Predictions of a model fitted to DFT for known or invented materials (not simulated directly).

We ran ML-r2SCAN on TbPd2Ge [Pnma] and found that its incompressibility is 128 GPa.

We ran ML-r2SCAN on NaZnHP2O7 [P-1] and found that its static k value is 7.6.

When PbSnO3/CaGeO3 on KTa0.5Nb0.5O3(001) is calculated with an ML model of a dielectric-dependent hybrid with spin–orbit coupling (remark: this method failed a lab check), the valence-band offset (PbSnO3 minus CaGeO3) is 0.66 eV.

We ran ML-r2SCAN on KZn2(HPO4)(PO4) [P-1] and found that its ΔEf is -2.13 eV/atom.

When 1L ZrSe2 in contact with TiN(100) is calculated with ML-r2SCAN+rVV10 with HSE06 band edges (remark: this method failed a lab check), the Schottky barrier Φn is 0.18 eV.

We ran ML-r2SCAN on Ca4LaBiTa2O12 [P1] and found that its ΔEf is -3.13 eV/atom.

When a Ta3B4 contact on 6H-SiC(0001) is calculated with ML-r2SCAN with HSE06 band edges (remark: this method failed a lab check), the Schottky barrier Φn is 0.69 eV.

We ran ML-r2SCAN on the (11-24) surface of ZrPtGe [P6_3mc] and found that its r²SCAN adsorption energy of H is -0.75 eV.

When InCoZrF6 [C2] is calculated with ML-r2SCAN+U, the CBM effective mass is 26.9 m_0.

We ran ML-r2SCAN, quasi-harmonic to first order on HfV6Ga6TePb5 [P-6m2] and found that its αV/3 at 300 K (r2SCAN) is 14.2 10⁻⁶/K.

We ran ML-r2SCAN+rVV10 with HSE06 band edges on Se_Sc in K2BiScSe4 [P2/m] (remark: further charges may be stable) and found that its trap level Et − Ev (0/+) is 0.63 eV.

When AgInSe2(101) with an ErAs(100) overlayer is calculated with ML-r2SCAN+rVV10 with HSE06 band edges (remark: this method failed a lab check; 4f levels left out), the Schottky barrier Φn is -0.06 eV.

We ran ML-r2SCAN on Rb2UZr2Se6 [C2/m] and found that its predicted energy gap is 0.00 eV.

When carbon diffusing interstitially in Zr2InC [P6_3/mmc] (path: the easiest) is calculated with ML-r2SCAN on a learned potential's paths, the migration energy ΔEm is 1.38 eV.

We ran ML-r2SCAN on HfZr2Zn3Co3Ag2 [P4/mmm] and found that its predicted energy gap is 0.00 eV.

We ran ML-r2SCAN+rVV10 on 1L Bi2Te3 in contact with Mg(10-10) and found that its unrelaxed work of adhesion is 0.75 J/m².

When Na3Mg2VO6 [C2/m] is calculated with ML-HSE06, the predicted energy gap is 3.43 eV.

When the (111) surface of BaMn2Co4Ge2 [P4/mmm] is calculated with ML-r2SCAN, the γ_surf is 1.19 J/m².

When Ca5La7InBiSb2 [C2/m] is calculated with ML-r2SCAN, the rigidity modulus is 22.1 GPa.

When the (001) surface of Hf3Pd2Cu [P4/mmm] is calculated with ML-r2SCAN, the work function is 4.36 eV.

When the (0001) surface of Ba3Mo2O9 [R-3m] is calculated with ML-r2SCAN, the γ_surf is 0.41 J/m².

We ran an ML model of the study of adsorption in HSE06+D4 (starting from r2SCAN's structures) on the (110) surface of VFe3B4 [Pmmn] and found that its HSE06-D4 Ead of O is -1.21 eV.

We ran ML-r2SCAN+rVV10 on Na6GaAs3 [P2_1/c] and found that its mean κ_lat at 300 K with no phonon–isotope scattering (r2SCAN phonon BTE) is 0.75 W/(m K).

When Mo2Ni3Si [P63/mmc] is calculated with ML-r2SCAN, the ωp is 2.70 eV.

We ran ML-r2SCAN+rVV10 with HSE06 band edges on 1L MoSi2N4 in contact with ZrSiS (remark: this method failed a lab check) and found that its Schottky barrier Φn is 1.26 eV.

We ran an ML model of the study of adsorption in HSE06+D4 (starting from r2SCAN's structures) on the (112) surface of TiSn [Pnma] and found that its HSE06-D4 Ead of H is -0.62 eV.

When Rb4Zn3V3O12Cl [P-43n] is calculated with ML-r2SCAN, the rigidity modulus is 15.8 GPa.

We ran ML-r2SCAN on the (001) surface of Co3Sn8Pt [P1] and found that its γ_surf is 0.80 J/m².

When monolayer SnO on Pt(110) is calculated with ML-r2SCAN+rVV10, the unrelaxed work of adhesion is 2.98 J/m².

We ran ML-r2SCANh on La4Ti5Se3O24 [P1] (remark: without LO-TO splitting) and found that its highest-frequency Γ mode without LO–TO splitting is 888 cm^-1.

When Y3Mg4Ag [P4/mmm] is calculated with ML-r2SCAN, the ΔEf is -0.12 eV/atom.

When LaMg6Zr3In3Ru [I-4] is calculated with ML-r2SCAN, the rigidity modulus is 35.7 GPa.